Machine-learning estimates, not calculations

Ir2P (110)/Si2N2O (100) interface by estimated r²SCAN+rVV10 (remark: this method failed a lab check: work of separation) → ideal work of separation 2.3 J/m2
Hf(0001) on Nb-ended Nb2AlC(0001) (211 MAX structure) by estimated r²SCAN+rVV10 (remark: this method has passed no lab check, and failed one on pairs that react) → ideal work of separation 4.7 J/m2
K2PdCl4 (001)/OsSb2 (101) interface by estimated r²SCAN+rVV10 → ideal work of separation 0.3 J/m2
HfMo2 (100)/CsAuCl3 (001) interface by estimated r²SCAN+rVV10 (remark: this method failed a lab check: work of separation) → ideal work of separation 1.2 J/m2